Mn4SnH2Si4Y2O18 (space group P-1) was studied in ML-r2SCAN+U (remark: without LO-TO splitting), where its maximum zone-center phonon frequency (no LO-TO splitting) equals 2863 cm^-1.
the InP(110)–PdGa interface was studied in ML-r2SCAN with HSE06 band edges (remark: this method failed a lab check), where its Schottky barrier Φn equals 0.41 eV.